| Crystal | Symmetry | System | Method | Ionization energy [eV] |
|---|---|---|---|---|
| PdZrO4 | P4bm | (111) face | ML-r²SCAN | 6.61 |
| YAlGeO5 | Pbam | (110) face | ML-r²SCAN | 6.69 |